Machine-learning estimates, not calculations

{"formula": "Fm-3m YH2(111) on P-1 CaGe2O5(100)", "xc": "estimated r2SCAN+rVV10", "remark": "this method failed a lab check: work of separation", "ideal work of separation [J m⁻²]": 2.06}
{"formula": "Fm-3m PrH2(110) on Pm-3m YPt3(110)", "xc": "estimated r2SCAN+rVV10", "ideal work of separation [J m⁻²]": 3.53}
{"formula": "α-V₃S(101) covered by Chevrel-phase Mo₃Te₄(10-11)", "xc": "estimated r2SCAN+rVV10", "ideal work of separation [J m⁻²]": 2.1}
{"formula": "NaTaO₃(120) (orthorhombic perovskite type) with a K(110) overlayer", "xc": "estimated r2SCAN+rVV10", "remark": "this method failed a lab check: a work of adhesion's change between two substrates", "ideal work of separation [J m⁻²]": 0.78}
{"formula": "β-Ta₂N(0001) covered by hexagonal Tc(10-10)", "xc": "estimated r2SCAN+rVV10", "ideal work of separation [J m⁻²]": 6.32}
{"formula": "cubic GaN(110) covered by cubic SrPd₂(110)", "xc": "estimated r2SCAN+rVV10", "remark": "this method failed a lab check: work of separation", "ideal work of separation [J m⁻²]": 2.14}
{"formula": "P42/mnm RuO2(110) on Im-3m W(110)", "xc": "estimated r2SCAN+rVV10", "ideal work of separation [J m⁻²]": 3.9}
{"formula": "P6/mmm NbAu2(11-20) on Im-3m Li(110)", "xc": "estimated r2SCAN+rVV10", "ideal work of separation [J m⁻²]": 2.6}
{"formula": "rhombohedral KNdTe₂(10-14) covered by cubic Ir(111)", "xc": "estimated r2SCAN+rVV10", "remark": "this method failed a lab check: work of separation", "ideal work of separation [J m⁻²]": 1.62}
{"formula": "monoclinic SrGa₄O₇(100) covered by TaN(11-20) [P-62m]", "xc": "estimated r2SCAN+rVV10", "remark": "this method failed a lab check: work of separation", "ideal work of separation [J m⁻²]": 1.85}
{"formula": "cubic PtAl(110) covered by hexagonal V₂AlC(0001)", "xc": "estimated r2SCAN+rVV10", "ideal work of separation [J m⁻²]": 4.12}
{"formula": "orthorhombic V₃B₄(001) covered by cubic TiRu(100)", "xc": "estimated r2SCAN+rVV10", "ideal work of separation [J m⁻²]": 7.13}
{"formula": "rhombohedral RbSmSe₂(10-14) covered by cubic HoTl(110)", "xc": "estimated r2SCAN+rVV10", "remark": "this method failed a lab check: work of separation", "ideal work of separation [J m⁻²]": 0.93}
{"formula": "P63/mmc K3Sb(0001) on Immm Rb2PtS2(011)", "xc": "estimated r2SCAN+rVV10", "ideal work of separation [J m⁻²]": 0.37}
{"formula": "hexagonal Ru(10-10) covered by α-V₃S(110)", "xc": "estimated r2SCAN+rVV10", "ideal work of separation [J m⁻²]": 4.87}
{"formula": "Immm Nb3B4(001) on I-42d AgInSe2(101)", "xc": "estimated r2SCAN+rVV10", "remark": "this method failed a lab check: work of separation", "ideal work of separation [J m⁻²]": 2.41}
{"formula": "cubic RbCaF₃(100) covered by rhombohedral NaScO₂(10-14)", "xc": "estimated r2SCAN+rVV10", "ideal work of separation [J m⁻²]": 1.19}
{"formula": "C15 HfMo₂(100) covered by cubic Ba₃SnO(100)", "xc": "estimated r2SCAN+rVV10", "ideal work of separation [J m⁻²]": 2.58}
{"formula": "rhombohedral RbErS₂(10-14) covered by cubic ScAl₃(110)", "xc": "estimated r2SCAN+rVV10", "remark": "this method failed a lab check: work of separation", "ideal work of separation [J m⁻²]": 0.96}
{"formula": "α-Ti₃SiC₂(0001) covered by hexagonal Y₅Ge₃(0001)", "xc": "estimated r2SCAN+rVV10", "ideal work of separation [J m⁻²]": 3.33}
{"formula": "cubic C(110) covered by cubic HfRu(110)", "xc": "estimated r2SCAN+rVV10", "remark": "this method failed a lab check: work of separation", "ideal work of separation [J m⁻²]": 4.9}
{"formula": "orthorhombic V₃B₄(001) covered by tetragonal NbAs(103)", "xc": "estimated r2SCAN+rVV10", "ideal work of separation [J m⁻²]": 3.6}
{"formula": "trigonal ZrTe₂(0001) covered by hexagonal TaSi₂(10-11)", "xc": "estimated r2SCAN+rVV10", "ideal work of separation [J m⁻²]": 0.77}
{"formula": "P63/mmc Nb2GaC(10-10) on Pm-3m LaZn(110)", "xc": "estimated r2SCAN+rVV10", "ideal work of separation [J m⁻²]": 1.95}
{"formula": "Fd-3m YPt2(110) on P63/mmc Ti2AlN(0001)", "xc": "estimated r2SCAN+rVV10", "ideal work of separation [J m⁻²]": 4.55}
{"formula": "tetragonal Hf₂Ge(112) covered by orthorhombic W₂C(010)", "xc": "estimated r2SCAN+rVV10", "ideal work of separation [J m⁻²]": 5.32}
{"formula": "B2 TiTc(111) covered by cubic Cu₃Au(111)", "xc": "estimated r2SCAN+rVV10", "ideal work of separation [J m⁻²]": 3.6}
{"formula": "Pt(001) on MgWO4(−111) (wolframite structure)", "xc": "estimated r2SCAN+rVV10", "remark": "this method failed a lab check: a work of adhesion's change between two substrates", "ideal work of separation [J m⁻²]": 0.92}
{"formula": "cubic Mg₃NF₃(100) covered by tetragonal BaS₃(100)", "xc": "estimated r2SCAN+rVV10", "ideal work of separation [J m⁻²]": 0.44}
{"formula": "C2/c Nb2O5(111) on P21/c ZrO2(111)", "xc": "estimated r2SCAN+rVV10", "ideal work of separation [J m⁻²]": 1.44}
{"formula": "cubic NaF(100) covered by bcc Li(110)", "xc": "estimated r2SCAN+rVV10", "remark": "this method failed a lab check: work of separation", "ideal work of separation [J m⁻²]": 0.51}
{"formula": "P-3m1 Sc2C(01-11) on Pnma Ru2Si(001)", "xc": "estimated r2SCAN+rVV10", "ideal work of separation [J m⁻²]": 3.49}